CuBe2CoO4 in P-3m1, No. 164 by ML-r2SCAN+U -> formation energy per atom -2.1 eV/atom
KAuCd2 in R3m by ML-r2SCAN -> formation energy per atom -0.2 eV/atom